Predictions of a model fitted to DFT for real and hypothetical materials:

ML-DFT (r2SCAN) run on CaHf3C2S2 (P3m1), neutral Va_{Hf}, Hf-rich finished: formation energy of the unrelaxed defect = 5.13 eV